F13Cu3 [P4/mmm], (101) surface | ML-r²SCAN | surface energy 0.25 J/m2